Properties predicted by machine learning for materials that may not exist (not first-principles results).

| Formula | Theory | Unrelaxed interfacial cleavage energy [J m⁻²] |
|---|---|---|
| Sb(01-12)–1L-α-In2Se3 (octahedral In down) interface | ML-r2SCAN+rVV10 | 0.36 |
| Zn(0001)–1L-WSSe (S side down) interface | ML-r2SCAN+rVV10 | 0.45 |
| Ni(100)–1L-WSSe (S side down) interface | ML-r2SCAN+rVV10 | 1.52 |
| monolayer α-In2Se3 (tetrahedral In down) on TaSe2 | ML-r2SCAN+rVV10 | 0.24 |
| monolayer α-In2Se3 (tetrahedral In down) on TiC(100) | ML-r2SCAN+rVV10 | 0.34 |
| Fe(110)–1L-GeSe interface | ML-r2SCAN+rVV10 | 3.29 |
| TiN(100)–1L-α-In2Se3 (tetrahedral In down) interface | ML-r2SCAN+rVV10 | 0.57 |
| RhTe2–1L-SnO interface | ML-r2SCAN+rVV10 | 0.33 |
| Au(110)–1L-HfSe2 interface | ML-r2SCAN+rVV10 | 0.74 |
| monolayer MoSe2 on Hf(0001) | ML-r2SCAN+rVV10 | 2.11 |
| Co(0001)–1L-PtSe2 interface | ML-r2SCAN+rVV10 | 1.48 |
| Pd(110)–1L-Bi2Te3 interface | ML-r2SCAN+rVV10 | 2.61 |
| Cu(110)–1L-ZrS3 interface | ML-r2SCAN+rVV10 | 1.98 |
| RuO2(110)–1L-WSi2N4 interface | ML-r2SCAN+rVV10 | 0.41 |
| Ni(100)–1L-WSe2 interface | ML-r2SCAN+rVV10 | 1.25 |
| Ag(100)–1L-antimonene interface | ML-r2SCAN+rVV10 | 0.89 |
| CuZn(110)–1L-GaTe interface | ML-r2SCAN+rVV10 | 0.44 |
| graphite–1L-WSi2N4 interface | ML-r2SCAN+rVV10 | 0.35 |
| Ir(110)–1L-SnS interface | ML-r2SCAN+rVV10 | 3.60 |
| TaN(100)–1L-SnO interface | ML-r2SCAN+rVV10 | 1.64 |
| Ti(0001)–1L-MoSSe (S side down) interface | ML-r2SCAN+rVV10 | 3.07 |
| Ir(100)–1L-PbI2 interface | ML-r2SCAN+rVV10 | 1.65 |
| Td-WTe2–1L-MoSe2 interface | ML-r2SCAN+rVV10 | 0.27 |
| Ag(110)–1L-PdS2 interface | ML-r2SCAN+rVV10 | 0.81 |